Crystal	Symmetry	Method	Reflectance at a wavelength of 633 nm [%]
Cu6SeZn12	R-3	ML-DFT (r2SCAN)	69.9
ScMg11Hg	C2/m	ML-DFT (r2SCAN)	77.1
BaHg2Sn2	Pmm2	ML-DFT (r2SCAN)	57.4
Zr3Mn3Rh2	C2/m	ML-DFT (r2SCAN)	57.6
Cu2Rh6Si	Pnnm	ML-DFT (r2SCAN)	71.0
La3GaFe3Cu2Pd21	P4/mmm	ML-DFT (r2SCAN)	57.5
Ta3ZnAg4Mo3W6	Fm-3m	ML-DFT (r2SCAN)	58.3
BaAg3P	I4mm	ML-DFT (r2SCAN)	46.4